La2IrGa in Cmmm by ML-r²SCAN => cohesive energy 5.2 eV/atom
V3Mo2O12 in Pbcn, orthorhombic by ML-r²SCAN => cohesive energy 5.9 eV/atom
V8Rh in R-3, rhombohedral by ML-r²SCAN => cohesive energy 4.9 eV/atom
Be2AlV2SnC2 in P63mc, hexagonal by ML-r²SCAN => cohesive energy 5.1 eV/atom
GaCuSn2Ir in F-43m, cubic by ML-r²SCAN => cohesive energy 4.2 eV/atom
YGaO3 in R-3c, rhombohedral by ML-r²SCAN => cohesive energy 6.0 eV/atom
Li2LaTcN4 in P-1, triclinic by ML-r²SCAN => cohesive energy 4.9 eV/atom
Ti3V2Si3 in P63/mcm, hexagonal by ML-r²SCAN => cohesive energy 5.4 eV/atom
Mg5Pt4In in P4/mmm, tetragonal by ML-r²SCAN => cohesive energy 4.1 eV/atom
Ba2HfO2S2 in I4/mmm by ML-r²SCAN => cohesive energy 6.1 eV/atom
Ti4Bi2P in I4/mcm, tetragonal by ML-r²SCAN => cohesive energy 4.4 eV/atom
LaScPt2Al in I-4m2, tetragonal by ML-r²SCAN => cohesive energy 5.8 eV/atom